Predictions of a model fitted to DFT for possibly hypothetical materials (not simulated directly)

When a SrN6(001)/NiO(100) stack is calculated with ML-r2SCAN+rVV10 with HSE06 band edges, the VBM of SrN6 relative to NiO is -1.4 eV.